Estimates, from a fitted model

Key facts about Zn0.77Sr0.23S
• ML-estimated band gap: 2.69 eV
Note that the room-temperature ML-estimated static relative permittivity of PbTi0.3Ge0.7O3 is 90.